Machine-learning estimates, not calculations

cubic ScS(100)/cubic LaZn(100); surrogate r²SCAN+rVV10; ideal work of separation: 1.6 J/m^2
cubic HfN(100)/CrB-type NiB(010); surrogate r²SCAN+rVV10; ideal work of separation: 2.5 J/m^2
orthorhombic Sb2S3(100)/monoclinic Bi2In4S9(001); surrogate r²SCAN+rVV10; ideal work of separation: 0.5 J/m^2
tetragonal Nb3Si2(111)/CsCl-type YbIn(100); surrogate r²SCAN+rVV10; ideal work of separation: 2.72 J/m^2
TiSi2(010) (Cmcm)/orthorhombic BaH2(001); surrogate r²SCAN+rVV10 (remark: this method failed a lab check: work of separation); ideal work of separation: 1.55 J/m^2
Cmcm V2B3(010) on P42/mmc PtS(110); surrogate r²SCAN+rVV10 (remark: this method failed a lab check: work of separation); ideal work of separation: 3.65 J/m^2
Cu(001) bonded to lithiophosphate-structured Li3PO4(010); surrogate r²SCAN+rVV10 (remark: this method failed a lab check: a work of adhesion's change between two substrates); ideal work of separation: 0.68 J/m^2
rhombohedral SrCN2(01-12)/orthorhombic PdSe2(001); surrogate r²SCAN+rVV10; ideal work of separation: 0.42 J/m^2
hexagonal TaS2(0001)/orthorhombic Cu3Ge(001); surrogate r²SCAN+rVV10; ideal work of separation: 1.14 J/m^2
cubic YIr2(111)/antifluorite Na2O(111); surrogate r²SCAN+rVV10 (remark: this method failed a lab check: work of separation); ideal work of separation: 1.21 J/m^2
tetragonal CuInS2(101)/rhombohedral ZnSnF6(01-12); surrogate r²SCAN+rVV10; ideal work of separation: 0.55 J/m^2
trigonal GeO2(10-11)/rock-salt TbN(100); surrogate r²SCAN+rVV10; ideal work of separation: 2.11 J/m^2
Pm-3m YZn(110) on F-43m CuBr(110); surrogate r²SCAN+rVV10 (remark: this method failed a lab check: work of separation); ideal work of separation: 1.76 J/m^2
cubic ScPt3(100)/orthorhombic PbZrO3(100); surrogate r²SCAN+rVV10 (remark: this method failed a lab check: work of separation); ideal work of separation: 1.33 J/m^2
tetragonal NbP(001)/rock-salt TmN(100); surrogate r²SCAN+rVV10 (remark: this method failed a lab check: work of separation); ideal work of separation: 4.57 J/m^2
tetragonal Ba2Nb5O9(001)/trigonal La2O2S(0001); surrogate r²SCAN+rVV10 (remark: this method failed a lab check: work of separation); ideal work of separation: 1.03 J/m^2